Estimated by a model fitted to DFT

Q: What does estimated r2SCAN+rVV10 give for R-3m YOF(0001) on P21/c PrCuS2(001)?
A: The work of separation is 0.4 J/m².

Q: What does estimated r2SCAN+rVV10 give for a monoclinic Ta2Te3(20-1)/orthorhombic GeS(001) stack (remark: this method failed a lab check: work of separation)?
A: The work of separation is 0.3 J/m².

Q: What does estimated r2SCAN+rVV10 give for Fd-3m HfW2(100) on Pm-3m HoRh(100)?
A: The work of separation is 5.1 J/m².

Task: estimate the estimated r2SCAN+rVV10 result for a MAX-phase Ti2GaN(0001)/tetragonal NiSi3P4(102) stack (remark: this method failed a lab check: work of separation).
Answer: work of separation 3.8 J/m²

Task: estimate the estimated r2SCAN+rVV10 result for a cubic NbRuSb(110)/perovskite SrBiO3(10-1) stack.
Answer: work of separation 3.5 J/m²

Task: estimate the estimated r2SCAN+rVV10 result for a tetragonal ZrAl3(001)/cubic PbS(100) stack (remark: this method failed a lab check: work of separation).
Answer: work of separation 1.2 J/m²

Q: What does estimated r2SCAN+rVV10 give for a tetragonal CuAl2(211)/orthorhombic Cu2GeTe3(121) stack?
A: The work of separation is 1.3 J/m².

Q: What does estimated r2SCAN+rVV10 give for a tetragonal TaO2(110)/Chevrel-phase Mo3Te4(10-11) stack?
A: The work of separation is 1.1 J/m².

Q: What does estimated r2SCAN+rVV10 give for Pmmn Cu3Al(100) on P63/mmc Ru(10-11)?
A: The work of separation is 4.2 J/m².

Q: What does estimated r2SCAN+rVV10 give for P3221 SiO2(10-11) on P-3m1 CaMg2Sb2(0001)?
A: The work of separation is 1.8 J/m².

Q: What does estimated r2SCAN+rVV10 give for a cubic RbF(100)/defect chalcopyrite ZnAl2Se4(100) stack?
A: The work of separation is 0.2 J/m².

Q: What does estimated r2SCAN+rVV10 give for an orthorhombic V2B3(010)/wurtzite-stannite Cu2MgSiSe4(110) stack (remark: this method failed a lab check: work of separation)?
A: The work of separation is 1.9 J/m².

Task: estimate the estimated r2SCAN+rVV10 result for a trigonal Cs2PtC2(10-10)/cubic AlAs(110) stack.
Answer: work of separation 0.3 J/m²

Task: estimate the estimated r2SCAN+rVV10 result for a cubic LaRh2(111)/perovskite GdGaO3(110) stack (remark: this method failed a lab check: work of separation).
Answer: work of separation 2.5 J/m²

Task: estimate the estimated r2SCAN+rVV10 result for a monoclinic MnPS3(001)/4H SiC(0001)A stack.
Answer: work of separation 1.6 J/m²

Task: estimate the estimated r2SCAN+rVV10 result for Li(110) on HfSi2(111) (C49 structure) (remark: this method has passed no lab check, and failed one on pairs that react).
Answer: work of separation 2.1 J/m²